Surrogate-model predictions

Crystal & System & Functional & Result \\
\hline
m-HfO2 & pair made of K replacing Hf and La replacing Hf & surrogate HSE06 & E_b (energy released on pairing) for neutral defects 0.89 eV \\
AlAs & S_i diffusion, charge state 0 & ML-estimated r2SCAN & migration barrier 1.12 eV \\